Surrogate-model predictions

- α-Al2O3, As_O–Hf_Al pair: surrogate HSE06 binding energy (neutral defects, isolated defects minus complex) 4.2 eV
- 3C-SiC (space group F-43m, no. 216), Ge_Si–Ni_Si pair: estimated HSE06 (remark: shallow levels aren't counted) (0/-) CTL above the VBM 0.97 eV
- Cu2O (space group Pn-3m, no. 224), Sn_Cu–Be_i pair: ML-estimated HSE06 binding energy (Sn_Cu^{×} + Be_i^{×} -> (Sn_Cu–Be_i)^{×}, isolated defects minus complex) 0.62 eV
- sinoite (Si2N2O), As_N–Ni_Si pair: ML-estimated HSE06 (remark: shallow levels aren't counted) (0/-) CTL above the VBM 2.38 eV
- ordered zinc blende Si0.5Ge0.5 (space group F-43m, no. 216), aluminum hopping between interstitial positions, charge state -1: ML-estimated r2SCAN migration barrier 1.05 eV
- bixbyite In2O3 (space group Ia-3), Ge on In's site next to S on O's site: ML-HSE06 binding energy (Ge_In^{•} + S_O^{••••} -> (Ge_In–S_O)^{•••••}, isolated defects minus complex) -0.56 eV
- wurtzite AlN, La_Al–P_Al pair: surrogate HSE06 (remark: shallow levels aren't counted) (0/2-) CTL above the VBM 4.86 eV
- A-La2O3, N_O–Ta_La pair: ML-HSE06 (remark: shallow levels aren't counted) (2-/3-) CTL above the VBM 5.19 eV